Machine-learning estimates, not calculations

Crystal & Theory & Remark & Work of separation [J m⁻²] \\
\hline
α-W (110)/tetragonal YSi₂ (001) & estimated r2SCAN+rVV10 & - & 3.9 \\
Im-3m W(100) on R-3m Ti8C5(01-12) & estimated r2SCAN+rVV10 & - & 6.3 \\
Im-3m Nb(110) on Fmmm Cs2P3(001) & estimated r2SCAN+rVV10 & this method failed a lab check: work of separation & 0.3 \\
TiSi₂ (010) (Cmcm)/HfIr₃ (100) & estimated r2SCAN+rVV10 & - & 5.6 \\
Fm-3m PmPo(100) on I-43m Ca4Al6O13(100) & estimated r2SCAN+rVV10 & this method failed a lab check: work of separation & 1 \\
Ga₂AsP (112) [zincblende (110)]/GaPO₄ (101̄2) & estimated r2SCAN+rVV10 & - & 0.6 \\
Ac (100)/Ni₃P (110) & estimated r2SCAN+rVV10 & - & 2.7 \\
SrMg (110)/In (101) & estimated r2SCAN+rVV10 & - & 1.4 \\
cubic GeTe (100)/Li₃As (101̄1) & estimated r2SCAN+rVV10 & - & 0.9 \\
Si-terminated W5Si3-structured Mo₅Si₃ (110) covered by La (001) & estimated r2SCAN+rVV10 & this method has passed no lab check, and failed one on pairs that react & 2.7 \\
rutile-structured RuO₂ (101) covered by Ti (0001) & estimated r2SCAN+rVV10 & this method has passed no lab check, and failed one on pairs that react & 7.1 \\
Fm-3m LaSb(100) on Pm-3m Sr3BiN(100) & estimated r2SCAN+rVV10 & this method failed a lab check: work of separation & 1 \\
TiN (100)/hexagonal MoTe₂ (0001) & estimated r2SCAN+rVV10 & this method failed a lab check: work of separation & 0.7 \\
I4/mmm Pt2Si(100) on Fm-3m CsF(100) & estimated r2SCAN+rVV10 & this method failed a lab check: work of separation & 0.4 \\
P42/mnm RuO2(100) on F-43m NbRuSb(110) & estimated r2SCAN+rVV10 & this method failed a lab check: work of separation & 3.2 \\
I4/mcm Ta2B(101) on Cmcm YGe3(010) & estimated r2SCAN+rVV10 & - & 4 \\
P213 RhSi(100) on R-3 MgPSe3(0001) & estimated r2SCAN+rVV10 & this method failed a lab check: work of separation & 0.6 \\
Pbcm PbO(100) on P63/mmc InSe(0001) & estimated r2SCAN+rVV10 & - & 0.3 \\
W₂B (001)/LiCl (100) & estimated r2SCAN+rVV10 & this method failed a lab check: work of separation & 0.5 \\
P42/mnm RuO2(110) on P63/mmc Li3P(0001) & estimated r2SCAN+rVV10 & this method failed a lab check: work of separation & 1.3 \\
Ga (001)/KYS₂ (101̄4) & estimated r2SCAN+rVV10 & this method failed a lab check: work of separation & 0.6 \\
CaHBr (001)/trigonal Si₃N₄ (101̄0) & estimated r2SCAN+rVV10 & - & 0.4 \\
CoAl(110) on SrVO3(110) (cubic perovskite structure) & estimated r2SCAN+rVV10 & this method has passed no lab check, and failed one on pairs that react & 1.4 \\
Fm-3m LuS(100) on Pnma Cr3C2(100) & estimated r2SCAN+rVV10 & - & 2.9 \\
TiGa₃ (101)/Ir (100) & estimated r2SCAN+rVV10 & - & 5.1 \\
RuO₂ (110)/SnF₃ (100) & estimated r2SCAN+rVV10 & this method failed a lab check: work of separation & 0.9 \\
LaOCl (001)/PdP₂O₆ (010) & estimated r2SCAN+rVV10 & - & 0.3 \\
NdSe (100)/Tm (0001) & estimated r2SCAN+rVV10 & - & 1.7 \\
ZrW₂ (100)/cubic ZnS (100) & estimated r2SCAN+rVV10 & this method failed a lab check: work of separation & 3.6 \\
R-3m CuInO2(01-12) on Fm-3m Mg2Si(110) & estimated r2SCAN+rVV10 & - & 1.4 \\
LaSn₃ (111)/LaGa₂ (0001) & estimated r2SCAN+rVV10 & - & 2 \\
Ni₂Si (001)/Mg (101̄1) & estimated r2SCAN+rVV10 & - & 3.1 \\